Approximate values from a learned model (not first-principles results):

ML-r2SCAN+rVV10 run on orthorhombic La6GePt2 [Amm2] finished: universal anisotropy factor AU = 0.44